Learned estimates of DFT results for real and hypothetical materials:

Within ML-DFT-r2SCAN, the MgCu2/InGaP2(110) interface is found to have an interfacial energy γ of 0.40 J m⁻².

Within ML-DFT-r2SCAN, the YCo2/GaP(110) interface is found to have an interfacial energy γ of -0.68 J m⁻².

Within ML-DFT-r2SCAN, the Na/InP(001) interface is found to have an interfacial energy γ of -0.56 J m⁻².

the PtBi2/AlGaN2(000-1) interface was studied in ML-DFT-r2SCAN, where its interfacial energy γ equals 2.21 J m⁻².

the Er3Si5/F-terminated diamond(110) interface was studied in ML-DFT-r2SCAN, where its interfacial energy γ equals -4.43 J m⁻².

Within ML-DFT-r2SCAN, the ScIr/Si(111) interface, with B segregation is found to have an interfacial energy γ of 0.48 J m⁻².

Within ML-DFT-r2SCAN, GdB6 on Si(110) is found to have an interfacial energy γ of 1.34 J m⁻².

Within ML-DFT-r2SCAN, the VSn2/3C-SiC(001) interface is found to have an interfacial energy γ of 2.00 J m⁻².